Predictions of a model fitted to DFT for materials that may not exist (not first-principles results)

| crystal | symmetry | case | functional | remark | result |
|---|---|---|---|---|---|
| crystalline HfTcN2 on amorphous HfO2 | - | - | ML-r²SCAN | a learned potential made the glass | unrelaxed work of separation 2.6 J/m2 |
| interface of GaAs0.875Sb0.125 with In0.875Al0.125P on a (001) GaAs substrate | - | - | ML-HSE06 + spin-orbit coupling | this method failed a lab check | valence band offset E_v(GaAs0.875Sb0.125) − E_v(In0.875Al0.125P) 0.6 eV |
| K12NiAuC8O8 | P2 | - | ML-r²SCAN | - | isotopically pure average lattice thermal conductivity at room temperature (r2SCAN, BTE) 0.6 W/m·K |
| LaNi10Zr (110) surface | Pmmm | - | ML-r2SCAN+rVV10 | - | surface energy σ 2.3 J/m2 |
| cubic RuAl(100)/orthorhombic RuB2(100) interface | - | - | ML-r2SCAN+rVV10 | this method failed a lab check | ideal work of separation (W_sep) 5.8 J/m2 |
| Li2Se4SiZn | Pmn2_1 | - | ML-DD-r2SCANH with spin-orbit coupling | - | estimated VBM–CBM gap 3.8 eV |
| Se2Si | Ibam | substitutional Hg impurity at the Si site | ML-HSE | further charges may be stable | (0/−1) charge transition level above the VBM 1.0 eV |
| Cu(001) on SrMoO4(001) (scheelite structure) | - | - | ML-r2SCAN+rVV10 with HSE06 band edges | - | E_c − E_F at the interface 0.8 eV |
| Cr2K3MnS6 | R3m | - | ML-r²SCAN | - | formation energy per atom -1.2 eV atom⁻¹ |
| Ba5Pt2Sn | F222 | - | ML-r²SCAN | - | unscreened plasma frequency 1.3 eV |
| Al3Ga13P12Te6 | P1 | substitutional Cu impurity at the Al site, at the allowed chemical potentials that minimize its formation energy | ML-r2SCAN with HSE06 band edges | further charges may be stable | midgap formation energy 0.6 eV |
| Ba3Cr2O6 | I4/mmm | - | ML-r2SCAN, quasi-harmonic to first order | - | mean linear thermal expansion coefficient at room temperature from r2SCAN 12 ppm/K |
| CsI6RbZr | P2_1/c | - | ML-r²SCAN | - | average electron effective mass 4 mₑ |
| CsH3O6Se2 (100) surface | P2_1/c | - | ML-r2SCAN+rVV10 | - | ionization energy 6.7 eV |
| MnCr3O6 | P21 | - | ML-r2SCAN+U | - | hole eff. mass 8 mₑ |
| Ga12O19Sr | P6_3/mmc | - | ML-r²SCAN | - | estimated VBM–CBM gap 3.0 eV |
| Ba2RuHfO6 | Fm-3m | (111) surface | ML-r²SCAN | - | vacuum work function 2.8 eV |
| CH3EuO7Se | P43 | - | ML-r2SCAN+rVV10 | - | estimated VBM–CBM gap 0.5 eV |
| Zr(0001)/trigonal boria-structured B2O3(01−11) | - | - | ML-r2SCAN+rVV10 with HSE06 band edges | - | E_c − E_F at the interface 3.1 eV |
| Ag2AuFrS2 | C2/m | substitutional Cd impurity at the Ag site | ML-r2SCAN+rVV10 with HSE06 band edges | further charges may be stable | (0/−1) charge transition level above the VBM 2.0 eV |
| Er3Si4Tb2 | P2_1/c | - | ML-r²SCAN | - | shear modulus 52 GPa |
| amorphous Ta0.9Dy0.1O1.75N0.44 on 4H-SiC | - | - | ML-r2SCAN with hybrid band edges | a learned potential made the glass; this method failed a lab check; 4f levels left out | conduction band offset (CBO, Ta0.9Dy0.1O1.75N0.44 minus 4H-SiC) -0.1 eV |
| K2Pb2Te3 (001) surface | Pnma | - | ML-r2SCAN+rVV10 | - | ionization energy 4.2 eV |
| Ni47PSn16 | Pbcm | - | ML-r²SCAN | - | shear modulus 75 GPa |
| C in Ru at 600 K | - | - | ML-r²SCAN | - | free energy of grain boundary segregation -1.1 eV |
| Mn6Mo2Tl (010) surface | Cmmm | - | ML-r²SCAN | - | vacuum work function 4.1 eV |
| amorphous Ta66Ti34 oxide | - | - | ML-r2SCAN+rVV10 | a learned potential made the glass | ΔE_f -3.1 eV atom⁻¹ |
| Hf3W on amorphous ZrO2 | - | - | ML-r²SCAN | a learned potential made the glass; this method failed a lab check | effective work function 3.7 eV |
| amorphous Si0.46Mg0.34Al0.2O1.56 | - | - | ML-r²SCAN | a learned potential made the glass | formation energy E_f -3.0 eV atom⁻¹ |
| Pt(111) on VC(001) (rock salt structure) | - | - | ML-r2SCAN+rVV10 | this method failed a lab check | separation work 3.0 J/m2 |
| interface of β-Ga2O3 with β-Al1.5Ga0.5O3 on a (−201) β-Al0.5In0.25Ga1.25O3 substrate | - | - | an ML model of a dielectric-dependent hybrid + spin-orbit coupling | this method failed a lab check | valence band offset E_v(β-Ga2O3) − E_v(β-Al1.5Ga0.5O3) 0.4 eV |
| N10Y2Zr7 | P-1 | - | ML-r²SCAN | - | formation energy per atom -1.9 eV atom⁻¹ |